{"compound": "R3̄ MgPtF₆(011̄2) covered by R3̄m CuAlO₂(011̄2)", "method": "ML-r2SCAN+rVV10", "remark": "this method failed a lab check", "work per unit area to separate the interface into two free surfaces [J m-2]": 0.87}
{"compound": "I4/mmm Sr₂TiO₄(001) covered by P4/nmm PaAs₂(101)", "method": "ML-r2SCAN+rVV10", "remark": "this method failed a lab check", "work per unit area to separate the interface into two free surfaces [J m-2]": 1.01}